Estimated by a model fitted to DFT

- film of In(110) on SrWO4(112): surrogate r2SCAN+rVV10 (remark: this method failed a lab check: work of separation) work of separation 0.46 J/m²
- film of PdCoO2(0001) on CaS(100): surrogate r2SCAN+rVV10 (remark: this method failed a lab check: work of separation) work of separation 1.99 J/m²
- film of Cu(111) on SiO2(001) (P4_12_12): surrogate r2SCAN+rVV10 (remark: this method failed a lab check: work of separation) work of separation 1.47 J/m²
- film of CrO2(110) on cubic GaN(110): surrogate r2SCAN+rVV10 (remark: this method failed a lab check: work of separation) work of separation 1.37 J/m²
- film of FeCo(110) on TiRe(100): surrogate r2SCAN+rVV10 work of separation 4.83 J/m²
- film of Au(111) on Ca2Si(001): surrogate r2SCAN+rVV10 (remark: this method failed a lab check: work of separation) work of separation 2.15 J/m²
- film of Ni3Si(111) on LaRh2(111): surrogate r2SCAN+rVV10 work of separation 2.93 J/m²
- film of fcc Co(111) on YPt3(111): surrogate r2SCAN+rVV10 work of separation 3.41 J/m²
- film of FeCo(110) on WC(11-20): surrogate r2SCAN+rVV10 work of separation 4.4 J/m²
- P63/mmc Lu(0001) on I4/m Ti5Te4(110): surrogate r2SCAN+rVV10 work of separation 1.97 J/m²
- Ga2O3(11−20) (corundum type) covered by W(110): surrogate r2SCAN+rVV10 (remark: this method failed a lab check: a work of adhesion's change between two substrates) work of separation 2.59 J/m²
- film of Tl(10-11) on Ca(111): surrogate r2SCAN+rVV10 work of separation 1.37 J/m²
- P4/nmm CaHBr(001) on P63mc PbI2(0001): surrogate r2SCAN+rVV10 work of separation 0.19 J/m²
- film of TmTl(110) on Au(110): surrogate r2SCAN+rVV10 work of separation 2.86 J/m²
- film of SrTiO3(100) on AgCl(100): surrogate r2SCAN+rVV10 work of separation 1.05 J/m²
- film of AuZn(100) on SrHg(110): surrogate r2SCAN+rVV10 work of separation 2.04 J/m²
- Pm-3m LaMg(110) on Im-3m Fe(100): surrogate r2SCAN+rVV10 work of separation 2.73 J/m²
- Al-ended 211 MAX-type Ti2AlC(0001) covered by Al(001): surrogate r2SCAN+rVV10 (remark: this method has passed no lab check, and failed one on pairs that react) work of separation 2.19 J/m²
- rock salt-type TiN(110) covered by La(001): surrogate r2SCAN+rVV10 (remark: this method has passed no lab check, and failed one on pairs that react) work of separation 2.78 J/m²
- Na(110) on TaN-ended TaN(10−11) (tungsten carbide structure): surrogate r2SCAN+rVV10 (remark: this method has passed no lab check, and failed one on pairs that react) work of separation 1.25 J/m²
- FeB-type TiSi(210) covered by CuPd(110): surrogate r2SCAN+rVV10 (remark: this method has passed no lab check, and failed one on pairs that react) work of separation 3.69 J/m²
- film of ScSb(100) on Hf2Si(211): surrogate r2SCAN+rVV10 work of separation 1.94 J/m²
- Pm-3m RuAl(110) on P42/mnm MgF2(110): surrogate r2SCAN+rVV10 (remark: this method failed a lab check: work of separation) work of separation 0.66 J/m²
- film of Dy2O2Te(103) on InGaAs2(100) [zincblende (110)]: surrogate r2SCAN+rVV10 work of separation 0.65 J/m²
- Pnma ZrPtGe(100) on Im-3m Li(100): surrogate r2SCAN+rVV10 work of separation 2.46 J/m²
- CuAu(101) on YB-ended YB2(11−21) (aluminium diboride structure): surrogate r2SCAN+rVV10 (remark: this method has passed no lab check, and failed one on pairs that react) work of separation 2.51 J/m²
- film of TmMg(100) on HfSi(210): surrogate r2SCAN+rVV10 work of separation 2.65 J/m²
- CrB-type TaB(101) covered by Pt3Sn(111): surrogate r2SCAN+rVV10 (remark: this method has passed no lab check, and failed one on pairs that react) work of separation 3.9 J/m²
- I-42d SiO2(101) on Immm CsO(010): surrogate r2SCAN+rVV10 work of separation 1.18 J/m²
- film of Zr5Te6(11-20) on RbDyS2(0001): surrogate r2SCAN+rVV10 (remark: this method failed a lab check: work of separation) work of separation 0.33 J/m²
- film of AlN(0001)A on ZnO(10-10): surrogate r2SCAN+rVV10 work of separation 3.02 J/m²
- Pm-3m TbHg(100) on I4/mmm Li2CN2(101): surrogate r2SCAN+rVV10 (remark: this method failed a lab check: work of separation) work of separation 0.87 J/m²